Crystal  Method  Remark  Result
Ba0.5Pb0.5SnO3/PbSn0.5Ti0.5O3 on PbZr0.25Sn0.75O3(001)  an ML model of a dielectric-dependent hybrid + SOC  this method failed a lab check  conduction band step from Ba0.5Pb0.5SnO3 to PbSn0.5Ti0.5O3 0.89 eV
interface of β-Al0.25In0.25Ga1.5O3 with β-Ga1.25Al0.75O3 on β-Al2O3(001)  an ML model of a dielectric-dependent hybrid + SOC  this method failed a lab check  conduction band step from β-Al0.25In0.25Ga1.5O3 to β-Al0.75Ga1.25O3 0.78 eV
interface of Pb0.5Ca0.5SnO3 with Sr0.5Ba0.5ZrO3 on Ba0.5Pb0.5TiO3(001)  an ML model of a dielectric-dependent hybrid + SOC  this method failed a lab check  conduction band step from Ca0.5Pb0.5SnO3 to Ba0.5Sr0.5ZrO3 0.93 eV
interface of NaSb0.5Ta0.5O3 with NaSbO3 on PrScO3(001)  an ML model of a dielectric-dependent hybrid + SOC  this method failed a lab check  conduction band step from NaTa0.5Sb0.5O3 to NaSbO3 -1.98 eV
interface of β-Ga1.75In0.25O3 with β-Ga0.75Al1.25O3 on β-Ga2O3(001)  an ML model of a dielectric-dependent hybrid + SOC  this method failed a lab check  conduction band step from β-In0.25Ga1.75O3 to β-Al1.25Ga0.75O3 1.25 eV
interface of β-Al0.5In0.25Ga1.25O3 with β-Ga0.5Al1.5O3 on β-Ga2O3(−201)  an ML model of a dielectric-dependent hybrid + SOC  this method failed a lab check  conduction band step from β-Al0.5In0.25Ga1.25O3 to β-Al1.5Ga0.5O3 0.92 eV
interface of KSb0.75Ta0.25O3 with La0.5Bi0.5Al0.5Ga0.5O3 on SrTiO3(001)  an ML model of a dielectric-dependent hybrid + SOC  this method failed a lab check  conduction band step from KTa0.25Sb0.75O3 to La0.5Bi0.5Al0.5Ga0.5O3 1.83 eV
LaAlO3/SrTi0.25Ge0.75O3 on LaAlO3(001)  an ML model of a dielectric-dependent hybrid + SOC  this method failed a lab check  conduction band step from LaAlO3 to SrTi0.25Ge0.75O3 -1.12 eV
β-AlGaO3/β-Al1.5Ga0.5O3 on β-Ga2O3(010)  an ML model of a dielectric-dependent hybrid + SOC  this method failed a lab check  conduction band step from β-AlGaO3 to β-Al1.5Ga0.5O3 0.38 eV
interface of LaYO3 with AgNbO3 on BiAlO3(001)  an ML model of a dielectric-dependent hybrid + SOC  this method failed a lab check  conduction band step from LaYO3 to AgNbO3 -3.77 eV
interface of KNbO3 with AgNbO3 on SrTiO3(001)  an ML model of a dielectric-dependent hybrid + SOC  this method failed a lab check  conduction band step from KNbO3 to AgNbO3 0.08 eV
interface of SrTi0.5Hf0.5O3 with PbTiO3 on BiScO3(001)  an ML model of a dielectric-dependent hybrid + SOC  this method failed a lab check  conduction band step from SrHf0.5Ti0.5O3 to PbTiO3 -1.05 eV